Estimated by a model fitted to DFT

Q: What does ML-estimated HSE06 give for the H_i defect directly beside an extra Li atom between lattice sites in diamond cubic Si in Fd-3m?
A: The energy lowering upon pairing, H_i(-1) + Li_i(+1) → H_i–Li_i(0) is 1.09 eV.

Task: estimate the ML-estimated HSE06 result for sulfur substituting for silicon beside substitutional arsenic on the silicon sublattice in SiGe, ordered as zinc blende (the real alloy is random).
Answer: binding energy of the +1 complex 0.24 eV